Machine-learning estimates for known or invented materials:

When NdPO4 (I41/acd) is calculated with ML-r2SCAN meta-GGA, the average electron effective mass is 1.9 m0.